Estimates, from a fitted model

Columns: ML-estimated melting temperature [K]; ML-estimated enthalpy of formation from the elements [eV/atom]
Zn0.8Ca0.2F2 = 1145 -2.97
KPb$_2$I$_5$ = 706 -0.85
HoAgP2O6 = 1277 -2.64
CeP$_3$ = 1558 -0.96
SrSb$_2$S$_4$ = 958 -0.88
Cs$_3$La$_2$HI$_9$Br = 787 -1.65
InAu = 763 -0.25
TeCl2 (space group Pnma) = 482 -0.51
Be$_8$Cd$_{41}$ (space group No. 148) = 652 0.06
V3Zn = 1535 -0.07
Er$_2$TiO$_5$ = 2326 -3.73
Rb$_6$GdTi$_3$I$_3$Br$_{18}$ = 780 -1.70
VBr$_5$ (vanadium pentabromide) = 366 -0.72
Lu$_{17}$Ag$_4$ = 1397 -0.16
KReSe$_4$ (space group No. 88) = 840 -0.55
AsI$_7$ = 383 -0.05
PRh$_3$ = 1676 -0.55
Rb3H5Se3C7N6 = 429 -0.04
CeMoHf$_2$IrO$_{10}$ = 1798 -2.82
Ru$_7$Li$_3$ = 1584 0.05
Cs$_{0.61}$Rb$_{1.39}$ = 324 -0.03
rubidium terbium chloride Rb3TbCl6 = 1073 -2.42
Sm$_{26}$Ga$_9$Ru$_8$ = 1111 -0.50
K2CaSi5O12 (space group Ia-3d) = 1442 -3.10
VBe$_3$ = 1940 -0.16
CeGdS$_3$ = 1926 -2.37
Dy2Mn17 = 1531 -0.07
Sb$_8$Pd$_{11}$ = 1170 -0.51
Li$_2$Zn$_{0.95}$Hg$_{0.05}$I$_4$ = 665 -1.13
YFe$_4$ = 1573 -0.07
Ru2B = 1935 -0.15
Ho$_2$Pd$_2$O$_7$ (space group No. 227) = 1940 -2.16